Every entry in this file is a machine-learned estimate of what the listed functional would return, not a calculated or measured result. Some random noise has been added.

[ML-r2SCAN+rVV10] The relaxed film-substrate work of separation for Co2Si-type Ni$_{2}$Si (210) coated with Ir (001), with 3.2 atoms/nm² of F at the boundary (remark: this method has passed no lab check, and failed one on pairs that react) is about 2.9 J/m^2.
For the CuZn (110)/rhombohedral MoB2-type MoB$_{2}$ (01$\bar{1}$2) junction incorporating a sheet density of 1.2e15 Mn atoms per cm² (remark: not checked against measurements), the ML-DFT-r2SCAN work of separation is 3.4 J/m^2.
For the binding energy E_b (neutral defects, positive if bound) for Ti at an interstitial site adjacent to Si-site Cu in 4H-SiC, the ML-DFT-HSE06 value is 5.08 eV.
For the NiAl (110)/FeB-type TiB (210) stack with H at a dose of 6.4e14 cm^-2 between the layers (remark: not checked against measurements), we find the ML-DFT-r2SCAN separation energy per unit area (after relaxation, impurity kept on the side that minimizes the energy) to be 2.3 J/m^2.
The short answer is that the ML-DFT-HSE06 binding energy (positive if they attract) (between neutral defects) for a defect pair of N in an interstitial position and Ru in an interstitial position in zinc-blende SiGe (an ordered alloy) is 1.58 eV.
